Predictions of a model fitted to DFT for known or invented materials (not simulated directly)

| compound | space group | method | R at the reflectance dip [%] |
|---|---|---|---|
| NiV$_2$Te$_4$ | Fd$\bar{3}$m, cubic | ML-DFT (r2SCAN) | 32.8 |
| YMn₂B₂ | Fddd, No. 70 | ML-DFT (r2SCAN) | 41.8 |